Surrogate-model predictions

According to estimated HSE06, an interstitial Cl atom as a nearest neighbour of a single Cl atom replacing N in wurtzite GaN [P63mc] (remark: shallow levels aren't counted) has a +3/+1 thermodynamic level below the CBM of 1.86 eV. According to ML-estimated r2SCAN, Si-site Cu with an adjacent Si vacancy in orthorhombic NiSi has a diffusion barrier of 1.63 eV. According to ML-HSE06, a Sn atom occupying a Hf site paired with an extra, interstitial H atom in monoclinic HfO2 (remark: shallow levels aren't counted) has a +1/-1 thermodynamic level below the CBM of 1.79 eV. According to ML-predicted r2SCAN, vacancy-mediated As_O (V_O partner), q = +3 in Al2O3 [R-3c] (corundum) has a migration energy of 2.62 eV.